Machine-learning estimates, not calculations

## cubic TiRu(100) on a scheelite-type ZrGeO₄(001) substrate
ML-estimated r²SCAN+rVV10 results
remark: this method failed a lab check: work of separation
work of separation: 3.46 J/m²

## P63mc MoN(11-20) on P63/mmc Zr(0001)
ML-estimated r²SCAN+rVV10 results
work of separation: 4.7 J/m²

## MoSi2-type TaNi₂(001) on an antifluorite Rh₂P(110) substrate
ML-estimated r²SCAN+rVV10 results
work of separation: 3.77 J/m²

## hexagonal Be(0001) on a trigonal Se(101̄0) substrate
ML-estimated r²SCAN+rVV10 results
remark: this method failed a lab check: work of separation
work of separation: 1.32 J/m²

## hcp Er(0001) on an orthorhombic Ru₂Si(010) substrate
ML-estimated r²SCAN+rVV10 results
work of separation: 4.16 J/m²

## X₁-La₂SiO₅(100) on a cubic Cs₂PbCl₆(100) substrate
ML-estimated r²SCAN+rVV10 results
work of separation: 0.36 J/m²

## orthorhombic HfSi(001) on a δ-Ni₂Si(100) substrate
ML-estimated r²SCAN+rVV10 results
work of separation: 4.14 J/m²

## fcc Ac(110) on an orthorhombic TiSi(001) substrate
ML-estimated r²SCAN+rVV10 results
work of separation: 1.9 J/m²

## hexagonal WC(101̄0) on a tetragonal PbClF(001) substrate
ML-estimated r²SCAN+rVV10 results
remark: this method failed a lab check: work of separation
work of separation: 0.31 J/m²

## orthorhombic VB(111) on an orthorhombic Ni₃B(010) substrate
ML-estimated r²SCAN+rVV10 results
work of separation: 5.44 J/m²

## hexagonal AuSn(0001) on a monoclinic NbTe₂(101̄) substrate
ML-estimated r²SCAN+rVV10 results
work of separation: 0.74 J/m²

## monoclinic TaSb₂(201̄) on a hcp Os(101̄0) substrate
ML-estimated r²SCAN+rVV10 results
work of separation: 2.88 J/m²